ML-r²SCAN with HSE06 band edges predicts that Sn substituting for As (SnAs) in monoclinic cobalt diarsenide (remark: further charges may be stable) has an acceptor ionization energy (0/−) of 0.00 eV.

ML-DFT (r2SCAN) gives V3Ir2 (I4/mmm, tetragonal) a modulus of rigidity (G) of 109 GPa.

ML-DFT (r2SCAN) gives Zn3Ga2Sn (C2/m, monoclinic) a modulus of rigidity (G) of 18.9 GPa.

ML-r²SCAN+rVV10 gives mercury indium sulfide (I-4, tetragonal) a modulus of rigidity (G) of 15.9 GPa.